compound & method & remark & effective work function [eV] \\
\hline
amorphous HfO2–Be3Co interface & ML-DFT-r2SCAN & a learned potential made the glass; this method failed a lab check & 3.57 \\
amorphous HfSiO4–crystalline TaPd interface & ML-DFT-r2SCAN & a learned potential made the glass; this method failed a lab check & 4.42 \\
amorphous ZrO2–crystalline MoNbC2 interface, with 4.5 O/nm² at the interface & ML-DFT-r2SCAN & a learned potential made the glass; this method failed a lab check & 4.04 \\
amorphous HfO2–OsFe interface & ML-DFT-r2SCAN & a learned potential made the glass; this method failed a lab check & 4.37 \\
amorphous Al2O3–Fe3Cd interface & ML-DFT-r2SCAN & a learned potential made the glass; this method failed a lab check & 4.02 \\
LaOs on amorphous Al2O3 with 2 O/nm² between them & ML-DFT-r2SCAN & a learned potential made the glass; this method failed a lab check & 3.15 \\
Ru3Sr on amorphous SiO2 & ML-DFT-r2SCAN & a learned potential made the glass; this method failed a lab check & 2.99 \\
W3Mg on amorphous HfO2 & ML-DFT-r2SCAN & a learned potential made the glass; this method failed a lab check & 3.42 \\
amorphous ZrO2–NiPb interface, with 7 O/nm² at the interface & ML-DFT-r2SCAN & a learned potential made the glass; this method failed a lab check & 4.85 \\
Fe3W on amorphous HfSiO4 & ML-DFT-r2SCAN & a learned potential made the glass; this method failed a lab check & 4.38 \\
amorphous Al2O3–crystalline W3Ta interface & ML-DFT-r2SCAN & a learned potential made the glass; this method failed a lab check & 4.24 \\
amorphous HfSiO4–Os3Pt interface & ML-DFT-r2SCAN & a learned potential made the glass; this method failed a lab check & 4.96 \\
amorphous Al2O3–Ba3Ga interface & ML-DFT-r2SCAN & a learned potential made the glass; this method failed a lab check & 3.23 \\
amorphous HfO2–MoRe interface & ML-DFT-r2SCAN & a learned potential made the glass; this method failed a lab check & 3.93 \\
amorphous Al2O3–Cd3Ru interface & ML-DFT-r2SCAN & a learned potential made the glass; this method failed a lab check & 3.84 \\
BaSb on amorphous Al2O3 & ML-DFT-r2SCAN & a learned potential made the glass; this method failed a lab check & 3.40 \\
Ba3Zr on amorphous Al2O3 & ML-DFT-r2SCAN & a learned potential made the glass; this method failed a lab check & 3.27 \\
amorphous ZrO2–crystalline Hf3MoN4 interface & ML-DFT-r2SCAN & a learned potential made the glass; this method failed a lab check & 3.52 \\
amorphous ZrO2–crystalline TaZr interface, with 4.5 O/nm² at the interface & ML-DFT-r2SCAN & a learned potential made the glass; this method failed a lab check & 3.63 \\
amorphous HfO2–Ti3Mg interface & ML-DFT-r2SCAN & a learned potential made the glass; this method failed a lab check & 3.39 \\
amorphous SiO2–crystalline HfAlC2 interface & ML-DFT-r2SCAN & a learned potential made the glass; this method failed a lab check & 3.68 \\
amorphous ZrO2–crystalline HfNbN2 interface & ML-DFT-r2SCAN & a learned potential made the glass; this method failed a lab check & 3.82 \\
amorphous Al2O3–Zr3Hf interface, with 7 O/nm² at the interface & ML-DFT-r2SCAN & a learned potential made the glass; this method failed a lab check & 3.50 \\
amorphous HfO2–W3Be interface & ML-DFT-r2SCAN & a learned potential made the glass; this method failed a lab check & 3.83 \\